- Sr3Al2ZrO8 (P-3m1): ML-r2SCAN mean κ_lat at room temperature with no phonon–isotope scattering (r2SCAN phonon BTE) 2.15 W/m-K
- Y2AlCr2F15 (R-3): ML-r2SCAN G-modulus 26.7 GPa
- La3HoTiAl7 (Immm), (0 0 1) surface: ML-r2SCAN electron work function 2.52 eV
- Pb2OS (C2/c): ML-r2SCAN electronic contribution to the dielectric constant from r2SCAN 8.4
- Te2SO7 (Pmn21), interstitial H, in the growth that favours it most: ML-r2SCAN+rVV10 with HSE06 band edges (remark: further charges may be stable) energy of defect formation with the Fermi level at the gap centre 0.68 eV
- 1L-BiOCl/Pt3Sn(111): ML-r2SCAN+rVV10 with HSE06 band edges (remark: this method failed a lab check) n-type Schottky barrier 0.28 eV
- amorphous SrO–Sc2O3–SiO2 (51.8 mol% SrO, 17.6 mol% Sc2O3, 30.6 mol% SiO2): ML-r2SCAN (remark: a learned potential made the glass) formation energy E_f -3.33 eV atom⁻¹
- SrTiTeO6 (P312), temperature: 300: ML-r2SCAN mean κ_lat at room temperature with no phonon–isotope scattering (r2SCAN phonon BTE) 6.0 W/m-K
- Nb(110) [Im-3m] on PbO(100) [Pbcm]: ML-r2SCAN+rVV10 (remark: this method failed a lab check) ideal work of separation (W_sep) 0.97 J m⁻²
- Ca15TlSb9Cl5 (P63/mcm): ML-r2SCAN+rVV10 formation enthalpy -1.62 eV atom⁻¹
- Yb3Y2Zn14 (Immm): ML-r2SCAN room-temperature resistivity 36.4 μΩ·cm
- amorphous Ge6Si11S83 (at.%): an ML model of a learned potential dens. 1.91 g/cc
- interface between TiN(001) and delafossite-type PtCoO2(01−12): ML-r2SCAN+rVV10 (remark: this method failed a lab check) separation work 2.16 J m⁻²
- DyAlP2 (Pna21), Al monovacancy (VAl), at the defect's most favorable μ limit: ML-r2SCAN+rVV10 with HSE06 band edges (remark: further charges may be stable) energy of defect formation with the Fermi level at the gap centre 2.68 eV
- amorphous Si14Sb4Se49S33 (at.%): an ML model of a learned potential dens. 3.09 g/cc
- Ni12Cu2B13Ge2 (P-3m1), (0001) surface: ML-r2SCAN energy of chlorine adsorption with the regularized-restored SCAN (r²SCAN) functional -0.50 eV
- 1L-BiOI/VTe2: ML-r2SCAN+rVV10 unrelaxed work of separation W_sep 0.23 J m⁻²
- TiZn4Ge3P8O32 (P1): ML-r2SCAN+rVV10 formation enthalpy -2.26 eV atom⁻¹
- C20H18Pa4O12S2 (P-1): ML-r2SCAN+rVV10 valence-band hole effective mass 5.6 m_0
- Ge7H7F3BrS (P-1): ML-r2SCAN+rVV10 formation enthalpy -0.52 eV atom⁻¹
- strontium sulphide (Fm-3m), (2 1 0) surface, from the bulk band edges: ML-r2SCAN+rVV10 IP 4.87 eV
- ScGaS3 (Cmc21): ML-HSE06+D3 estimated E_gap 2.74 eV
- Cu (Fm-3m), dilute S solute: ML-r2SCAN solution energy E_sol (elemental solute reference) 0.70 eV
- BaSr3In (P21/c), Ba and Sr on each other's sites, charge: 0: ML-r2SCAN E_f (close antisite pair) -0.09 eV